Estimates, from a fitted model

Table. ML-estimated energy gap [electron-volts].
O$_4$Sb$_2$Yb | 2.37
Hg$_{2.94}$Sn$_{0.06}$As$_2$Se$_2$Cl$_8$ | 3.05
beryllium cadmium bromide Be$_{0.97}$Cd$_{0.03}$Br$_2$ | 6.20
Mg$_{0.4}$SiMn$_{0.6}$N$_2$ | 3.69
copper indium chromium oxide CuIn$_{0.95}$Cr$_{0.05}$O$_2$ | 2.46
Al$_5$Ba$_2$Ge$_2$InS$_{15}$ | 3.43
gallium copper oxide Ga$_{1.93}$Cu$_{0.07}$O$_3$ | 4.43
Rb$_{10}$NaMnGe$_2$As$_7$ | 0.88
holmium zirconium sulfide Ho$_2$ZrS$_5$ | 1.54
Rb$_2$Na$_3$As$_3$Se$_6$S | 1.91
BiSeBr$_{0.94}$I$_{0.06}$ | 1.48
BaGdCl$_{4.85}$I$_{0.15}$ | 5.58
Sr$_3$Gd$_2$(PS$_4$)$_4$ | 3.26
indium gallium mercury selenide In$_{1.48}$Ga$_{0.52}$HgSe$_4$ | 1.57
Cs2AgBiBr0.4I5.6 | 1.88
Ge$_{0.1}$Pb$_{0.92}$Se$_{0.9}$S$_{0.08}$ | 0.29